# ML estimates for materials that may not exist

We ran ML-r²SCAN+rVV10 on Rb2CaCl3F (Immm, No. 71) and found that its conduction-band effective mass is 0.47 m₀.
When Eu(SbO3)3 (Pbcm, No. 57) is calculated with ML-r²SCAN+rVV10, the conduction-band effective mass is 10.1 m₀.
We ran ML-DFT-r2SCAN on K2LiCd2AgO4 (Pbca, No. 61) and found that its conduction-band effective mass is 0.49 m₀.
When HfH17C14N2O3 (C2/c, No. 15) is calculated with ML-r²SCAN+rVV10, the conduction-band effective mass is 8.9 m₀.
When K3In2I5 (C2/m, No. 12) is calculated with ML-r²SCAN+rVV10, the conduction-band effective mass is 0.58 m₀.
When SrAlSi5O2N7 (P1, No. 1) is calculated with ML-r²SCAN+rVV10, the conduction-band effective mass is 0.49 m₀.
When Ca4Cd4Si3GeSe16 (Ama2, No. 40) is calculated with ML-r²SCAN+rVV10, the conduction-band effective mass is 0.55 m₀.
We ran ML-r²SCAN+rVV10 on Na2CuP3S9 (P21/c, No. 14) and found that its conduction-band effective mass is 4.0 m₀.
We ran ML-r²SCAN+U+rVV10 on MgGeIn2I6 (R3, No. 146) and found that its conduction-band effective mass is 0.65 m₀.
When Ba4NbNi2BiNO11 (R3, No. 146) is calculated with ML-DFT-r2SCAN, the conduction-band effective mass is 5.9 m₀.
We ran ML-r²SCAN+rVV10 on Rb2PbBr4 (P-43m, No. 215) and found that its conduction-band effective mass is 0.53 m₀.
When Be3Zn2Cd4O9 (P-3m1, No. 164) is calculated with ML-DFT-r2SCAN, the conduction-band effective mass is 0.29 m₀.
When CuP2TeO8 (P21/m, No. 11) is calculated with ML-DFT-r2SCAN, the conduction-band effective mass is 16.2 m₀.
We ran ML-r²SCAN+rVV10 on C8H14Cl2N10 (P-1, No. 2) and found that its conduction-band effective mass is 5.2 m₀.
When K6PbSe4 (P63mc, No. 186) is calculated with ML-r²SCAN+rVV10, without spin-orbit coupling, over all directions, the conduction-band effective mass is 0.98 m₀.
When SrMg2WN4 (Pmn21, No. 31) is calculated with ML-DFT-r2SCAN, the conduction-band effective mass is 1.13 m₀.